Estimated by a model fitted to DFT

formula, method, remark, work of separation [J/m²]
ScSe(100)/TaBO4(110), estimated r2SCAN+rVV10, this method failed a lab check: work of separation, 1.2
Nb2GaC(0001)/Ge2Sb2Te5(0001), estimated r2SCAN+rVV10, this method failed a lab check: work of separation, 2.5
Pm-3m HoHg(100) on R-3c Al2O3(11-23), estimated r2SCAN+rVV10, this method failed a lab check: work of separation, 2.6
Pm-3m ZrRu(100) on Pbam Ru5Si3(100), estimated r2SCAN+rVV10, -, 5.2
TaN(10-11) [P-62m]/YB12(110), estimated r2SCAN+rVV10, -, 3.6
SrRuO3(010)/Na(100), estimated r2SCAN+rVV10, -, 2.4
TiSe(10-10)/Mo5Ge3(110), estimated r2SCAN+rVV10, -, 2.3
CuAu(101) on Y2Si2O7(110) (thortveitite structure), estimated r2SCAN+rVV10, this method failed a lab check: a work of adhesion's change between two substrates, 0.9